* lithium tungsten hydride (Li4WH6) (space group Pmmn, no. 59): ML-r²SCAN hole mass (along c) 2.9 m_e
* ScIrAu (space group Cmcm): ML-r²SCAN unscreened plasma energy of free electrons 4.6 eV